These calculated values have been blurred a little, so none is exact

Calculations on Cr migration by the interstitial mechanism in SiC (space group P63mc) (4H, charge 0) with approximate r2SCAN (remark: At the highest saddle the closed shell isn't the lowest electronic state; If the spin changes on the way, to 2 unpaired electrons, the barrier in r2SCAN in the smaller cell could be as low as 3.01 eV; If the spin changes on the way, to 4 unpaired electrons, the barrier in r2SCAN could be as low as 2.60 eV; If the spin changes on the way, to 4 unpaired electrons, the barrier in HSE06 could be as low as 2.50 eV) yield a rate-limiting migration barrier (within the (0 0 1) plane) of 3.45 eV.
Calculations on the C_O-In_Hf pair in monoclinic HfO2 (space group P21/c) with approximate HSE06 (remark: the host may rearrange around C_O–In_Hf(+5); the host may rearrange around C_O(+6); C_O(+6) may not be converged) yield a binding energy of the pair in charge state +5 of 1.94 eV.
With approximate r2SCAN, we obtain for the -2 state of Si on La moving with a neighbouring V_La in hexagonal La2O3 (remark: The lowest form's or the saddle's largest moves, in the smaller cell and then in HSE06, add up to over 0.8 Å, so HSE06's value is less sure) a diffusion barrier (within the (0 0 1) plane) of 2.5 eV.
With approximate HSE06, we obtain for diffusing N interstitials carrying total charge -1 in GeO2 (space group P3121) (α-quartz) a diffusion barrier (in all three dimensions) of 2.5 eV.